Td-WTe2/single-layer MoSe2 | ML-r²SCAN+rVV10 | unrelaxed work of separation 0.27 J/m²